compound & space group & system & theory & surface energy [J/m^2] \\
\hline
trigonal Nd₂Hg₇ & P3̄m1, trigonal & (112̄1)-oriented surface & ML-r²SCAN+rVV10 & 0.84 \\
monoclinic NaLa(NH₂)₄ & Cc, monoclinic & (312̄)-oriented surface & ML-DFT (r2SCAN) & 0.25 \\
monoclinic MgRh₃Sn & C2/c, monoclinic & (100)-oriented surface & ML-DFT (r2SCAN) & 1.72 \\
POBr & P212121 & (101) surface & ML-r²SCAN+rVV10 & 0.13 \\
GeSi2N4 & P-3m1 & (0001) surface & ML-r²SCAN+rVV10 & 0.13 \\
orthorhombic YPd₅Hg₄ & Cmmm, orthorhombic & (131)-oriented surface & ML-DFT (r2SCAN) & 0.89 \\
rhombohedral Ni₂InSnO₆ & R3, rhombohedral & (011̄5)-oriented surface & ML-DFT (r2SCAN) & 1.34 \\
orthorhombic RbNbAc₂O₆ & Pmn2₁, orthorhombic & (010)-oriented surface & ML-DFT (r2SCAN) & 0.67 \\
orthorhombic HgCdSbI & Pmma, orthorhombic & (001)-oriented surface & ML-r²SCAN+rVV10 & 0.18 \\
rhombohedral InSn₂As₂ & R3̄m, rhombohedral & (0001)-oriented surface & ML-DFT (PBEsol) & 0.39 \\
orthorhombic In₆Te₅Se & Cmc2₁, orthorhombic & (110)-oriented surface & ML-r²SCAN+rVV10 & 0.41 \\
orthorhombic TaCoAu₂ & Cmcm, orthorhombic & (110)-oriented surface & ML-DFT (r2SCAN) & 1.33 \\
KCuTe & P63/mmc & (10-12) surface & ML-DFT (r2SCAN) & 0.34 \\
trigonal MgHf₂ZrN₄ & P3₁21, trigonal & (101̄1)-oriented surface & ML-DFT (r2SCAN) & 2.06 \\
tetragonal Ca₂GeSiN₄ & I4̄2m, tetragonal & (001)-oriented surface & ML-DFT (r2SCAN) & 1.36 \\
hexagonal ScNd₂Os₃Si₉ & P6₃/mmc, hexagonal & (101̄1)-oriented surface & ML-DFT (r2SCAN) & 1.58 \\